Neural-network predictions for possibly hypothetical materials (not simulated directly):

CH2O2F2·HF (space group P21) / ML-r2SCAN+rVV10 shifted to the HSE06 gap / estimated absorption edge offset above E$_g$ 0.282 eV
hexagonal Ba$_4$NaO$_{12}$U$_3$ (space group P6$_3$mc) / ML-r2SCAN shifted to the HSE06 gap / estimated absorption edge offset above E$_g$ 0.760 eV
triclinic AtBr$_3$ClI$_3$Nb$_2$ (space group P$\bar{1}$) / ML-r2SCAN+rVV10 shifted to the HSE06 gap / estimated absorption edge offset above E$_g$ 0.095 eV
orthorhombic Ba$_2$CuLa$_3$Li$_7$N$_5$S$_3$ (space group Imm2) / ML-r2SCAN shifted to the HSE06 gap / estimated absorption edge offset above E$_g$ 0.325 eV
trigonal Ba$_3$Ge$_4$Se (space group P$\bar{3}$) / ML-r2SCAN+rVV10 shifted to the HSE06 gap / estimated absorption edge offset above E$_g$ 0.236 eV
monoclinic F$_7$LuMn (space group P2$_1$) / ML-r2SCAN+U shifted to the HSE06 gap / estimated absorption edge offset above E$_g$ 0.111 eV
monoclinic lithium scandate (space group P2$_1$/c) / ML-r2SCAN shifted to the HSE06 gap / estimated absorption edge offset above E$_g$ 0.252 eV
NH4HF2 (space group Pmna) / ML-r2SCAN+rVV10 shifted to the HSE06 gap / estimated absorption edge offset above E$_g$ 0.209 eV
K2CeCl6 (space group Fm-3m) / ML-r2SCAN+rVV10 shifted to the HSE06 gap / estimated absorption edge offset above E$_g$ 0.188 eV
monoclinic Cs$_3$F$_7$Th (space group Cm) / ML-r2SCAN shifted to the HSE06 gap / estimated absorption edge offset above E$_g$ 0.377 eV
triclinic Ru$_2$SrTe$_5$ (space group P$\bar{1}$) / ML-r2SCAN shifted to the HSE06 gap / estimated absorption edge offset above E$_g$ 0.262 eV
monoclinic CrH$_6$KNa$_2$ (space group P2$_1$/c) / ML-r2SCAN shifted to the HSE06 gap / estimated absorption edge offset above E$_g$ 0.291 eV
monoclinic BrSbZn (space group C2/m) / ML-r2SCAN+rVV10 shifted to the HSE06 gap / estimated absorption edge offset above E$_g$ 0.380 eV
triclinic Bi$_2$CrFe$_3$O$_{24}$P$_6$ (space group P1) / ML-r2SCAN+U shifted to the HSE06 gap / estimated absorption edge offset above E$_g$ 0.056 eV
trigonal thallium aluminum sulfate (space group P$\bar{3}$) / ML-r2SCAN+U shifted to the HSE06 gap / estimated absorption edge offset above E$_g$ 0.280 eV
orthorhombic Lu$_6$O$_{13}$Zn$_4$ (space group Amm2) / ML-r2SCAN shifted to the HSE06 gap / estimated absorption edge offset above E$_g$ 0.357 eV
C16H13BrSe2S (space group P-1) / ML-r2SCAN+rVV10 shifted to the HSE06 gap / estimated absorption edge offset above E$_g$ 0.072 eV
Zr2SeBr6 (space group I-4) / ML-r2SCAN+rVV10 shifted to the HSE06 gap / estimated absorption edge offset above E$_g$ 0.063 eV
hexagonal Mn$_2$Na$_2$O$_{17}$Ru$_2$Sr$_6$ (space group P6$_3$/mmc) / ML-r2SCAN+U shifted to the HSE06 gap / estimated absorption edge offset above E$_g$ 0.099 eV
SiV(PO4)2 (space group P21/m) / ML-r2SCAN+U shifted to the HSE06 gap / estimated absorption edge offset above E$_g$ 0.365 eV
rhombohedral CeMgRa$_3$S$_6$ (space group R$\bar{3}$c) / ML-r2SCAN+rVV10 shifted to the HSE06 gap / estimated absorption edge offset above E$_g$ 0.126 eV
triclinic P$_4$Pb$_2$Se$_{19}$Si (space group P$\bar{1}$) / ML-r2SCAN+rVV10 shifted to the HSE06 gap / estimated absorption edge offset above E$_g$ 0.130 eV
monoclinic Fe$_2$GaMnO$_6$ (space group P2$_1$/c) / ML-r2SCAN+U shifted to the HSE06 gap / estimated absorption edge offset above E$_g$ 0.144 eV
monoclinic CaCdO$_2$ (space group Cm) / ML-r2SCAN shifted to the HSE06 gap / estimated absorption edge offset above E$_g$ 0.214 eV